Tl2Bi2S5 (P21/c) / ML-r²SCAN+rVV10 / shear modulus 14.4 GPa
RbCu2VS4 (Ama2), point defect N_S / ML-r²SCAN with HSE06 band edges (remark: further charges may be stable) / transition level above valence band (0/-1) 0.74 eV
Cu3Au(111) on top of Si2N2O(110) / ML-r²SCAN+rVV10 with HSE06 band edges / electron barrier 4.34 eV
BaMg2Sb2(0001) on a Mg4Nb2O9(0001) substrate / ML-r²SCAN+rVV10 (remark: this method failed a lab check) / work of separation 1.34 J/m²
NaBaBO3 (P21/c), (100) surface, from the bulk band edges / ML-r²SCAN / ionization potential 5.08 eV
CaDyScSe4 (P2/m), Dy on Sc's site / ML-HSE (remark: further charges may be stable; 4f levels left out) / transition level above valence band (+1/0) 0.01 eV
Ca2ScAu2 (P-3m1) / ML-r²SCAN / bulk modulus 48.8 GPa
InS2 (R3m) / ML-rev-vdW-DF2 / energy of formation -0.32 eV per atom
OsP2(101) on t-ZrO2(001) / ML-r²SCAN+rVV10 with HSE06 band edges / valence offset (film less substrate) 3.82 eV
ZrSiS/ML HfS2 contact / ML-r²SCAN+rVV10 with HSE06 band edges (remark: this method failed a lab check) / electron barrier 0.27 eV
Hg0.125Zn0.875S0.6875Te0.3125/In0.3125Al0.5625Ga0.125As0.4375Sb0.5625 on GaAs(001) / ML-HSE06+SOC (remark: this method failed a lab check) / electron barrier from the first layer into the second 0.23 eV
Ba2BiTaO6 (R-3), Cl on O's site / an ML model of the study of a defect (r²SCAN, against HSE06's band edges) (remark: further charges may be stable) / defect's formation energy in mid-gap, under the growth that favours it 2.67 eV
PNi5Pt42 (C2/m) / ML-r²SCAN / energy of formation -0.04 eV per atom
Pr4ScTe3 (I4/mmm), (100) surface / an ML model of the study of adsorption in HSE06 (starting from r²SCAN's structures) / adsorption energy of H by HSE06 -0.79 eV
SrAg2S2 (P-3m1) / ML-r²SCAN (remark: without LO-TO splitting) / top optical phonon 244 cm⁻¹
ScAuSn(100) on a KPrO2(0001) substrate / ML-r²SCAN+rVV10 (remark: this method failed a lab check) / work of separation 0.33 J/m²
Si(001)/ZrRh3 interface / ML-r²SCAN / interface energy -1.09 J/m²
Si0.8Sr0.2O1.8/ML WSe2 heterojunction / ML-r²SCAN with hybrid band edges (remark: a learned potential made the glass; this method failed a lab check) / electron barrier 2.16 eV
Nb4V4N (I4/mmm) / ML-r²SCAN / energy of formation -0.35 eV per atom
LiHf2Ta2C3O2 (R-3m) / ML-r²SCAN / shear modulus 105 GPa
Nb6GaZn (Pm-3), (210) surface / ML-r²SCAN / surface energy 2.13 J/m²
ScZr3N5 (P21/m) / ML-r²SCAN / hole mass 0.81 m_e
GdSn (Cmcm), (001) facet / ML-r²SCAN / work function 3.58 eV
SPt3 (P-3m1) / ML-r²SCAN / resistivity at 300 K 20.1 μΩ cm
Li6Zn3Sn8S18 (C2), (001) facet / ML-r²SCAN / ionization potential 5.42 eV
tricalcium divanadate (Cmce), at 300 K / ML-r²SCAN+U / isotopically pure lattice thermal conductivity 3.01 W/(m K)
Hf5Al3N(10-10) on an AlGa3N4(010) [wurtzite (11-20)] substrate / ML-r²SCAN+rVV10 (remark: this method failed a lab check) / work of separation 2.59 J/m²
β-Al1.25Ga0.75O3/β-Al0.25In0.25Ga1.5O3 heterojunction grown on β-Al1.5Ga0.5O3(010) / an ML model of a dielectric-dependent hybrid+SOC (remark: this method failed a lab check) / electron barrier from the first layer into the second -1.48 eV
Mo in Al at 700 K / ML-r²SCAN / free energy of segregation to grain boundaries -0.34 eV
ZnYMgTaO6 (P1) / ML-r²SCAN (remark: without LO-TO splitting) / top optical phonon 775 cm⁻¹
a-Cu77Zr23 / ML-r²SCAN (remark: a learned potential made the glass) / density 8.19 g/cm³
Ca4ScNb3N8 (R-3m) / ML-r²SCAN / plasma frequency 3.99 eV